{"compound": "CuNi2Y (11-20) surface", "space_group": "No. 160", "method": "ML-RPBE", "DFT-RPBE adsorption energy E_ads of N [eV]": -0.84}
{"compound": "Nb4Ag2O11", "space_group": "No. 167", "system": "T = 300 K", "method": "ML-r2SCAN meta-GGA", "isotopically pure lattice thermal conductivity [W/m·K]": 1.37}
{"compound": "Mg0.7Hf0.3O1.3/monolayer WSe2 heterojunction", "method": "ML-r²SCAN with hybrid band edges", "remark": "a learned potential made the glass; this method failed a lab check", "electron barrier height [eV]": 2.32}
{"compound": "Nb4CS5 (20-1) surface", "space_group": "No. 12", "method": "ML-r2SCAN meta-GGA", "E_surf [J/m²]": 0.30}
{"compound": "glassy Ge28Si17Te23Se32 (at.%)", "method": "ML-r²SCAN+rVV10", "remark": "a learned potential made the glass", "E [GPa]": 23.0}
{"compound": "Mg2Sr6P", "space_group": "No. 14", "method": "ML-r2SCAN meta-GGA", "plasma frequency ω_p [eV]": 1.66}
{"compound": "Hf4Li3SbS8 (110) surface", "space_group": "No. 81", "method": "ML-r2SCAN meta-GGA", "ionization energy [eV]": 4.67}
{"compound": "UMg2Tl2Se6", "space_group": "No. 8", "method": "ML-r²SCAN+rVV10", "hole effective mass m_h* [m_e]": 1.25}
{"compound": "Zr3DyN2", "space_group": "No. 15", "method": "ML-r2SCAN meta-GGA", "incompressibility [GPa]": 139}
{"compound": "TaCaMg2O6", "space_group": "No. 123", "method": "ML-r²SCAN+U", "formation energy per atom [eV per atom]": -2.84}
{"compound": "CoGa(110) (Pm-3m)/GeTe(111) (Fm-3m) interface, coincidence cell 2", "method": "ML-r²SCAN+rVV10 with HSE06 band edges", "remark": "this method failed a lab check", "Schottky barrier Φ_n [eV]": 0.27}
{"compound": "glassy Ge5Sb38Te47S10 (at.%)", "method": "ML-r²SCAN+rVV10", "remark": "a learned potential made the glass", "E [GPa]": 20.8}
{"compound": "SrAl2As2", "space_group": "P-3m1", "system": "(10-12) surface", "method": "ML-r²SCAN+rVV10", "E_surf [J/m²]": 0.73}
{"compound": "MgAg(110) (Pm-3m)/Cu2HgSiSe4(010) (Pmn21) interface", "method": "ML-r²SCAN+rVV10 with HSE06 band edges", "remark": "this method failed a lab check", "Schottky barrier Φ_n [eV]": 0.02}
{"compound": "CrAl7La3Te15Se7", "space_group": "No. 2", "method": "ML-r²SCAN+rVV10 and HSE06", "total (electronic + ionic) dielectric constant": 13.3}
{"compound": "Sr2Ru2Se7", "space_group": "Ima2", "system": "at 300 K", "method": "ML-r2SCAN meta-GGA", "isotopically pure lattice thermal conductivity [W/m·K]": 0.83}
{"compound": "Mg2ZnS3", "space_group": "Cc", "system": "Al on Mg's site", "method": "ML-r²SCAN with HSE06 band edges", "remark": "further charges may be stable", "(+/0) donor level above the valence band [eV]": 3.95}
{"compound": "Ca14Nb6O29", "space_group": "P1", "method": "ML-r2SCAN meta-GGA", "hole effective mass m_h* [m_e]": 14.5}
{"compound": "HfCa4O6", "space_group": "No. 167", "system": "T = 300 K", "method": "ML-r2SCAN meta-GGA", "isotopically pure lattice thermal conductivity [W/m·K]": 2.13}
{"compound": "InGaP2", "space_group": "R3m", "system": "S on P's site", "method": "ML-HSE06 hybrid DFT", "remark": "further charges may be stable", "(+/0) donor level above the valence band [eV]": 1.54}
{"compound": "TaNa3Se3Te", "space_group": "No. 160", "method": "ML-r²SCAN+rVV10", "hole effective mass m_h* [m_e]": 1.57}
{"compound": "LaRh2/3C-SiC(110) Schottky junction", "method": "ML-r²SCAN with HSE06 band edges", "remark": "this method failed a lab check", "Schottky barrier Φ_n [eV]": 0.72}
{"compound": "B2Ni", "space_group": "No. 156", "method": "ML-r2SCAN meta-GGA", "plasma frequency ω_p [eV]": 4.69}
{"compound": "Al4La2Ba6O15", "space_group": "No. 13", "method": "ML-r2SCAN meta-GGA", "average electron effective mass [m_e]": 0.88}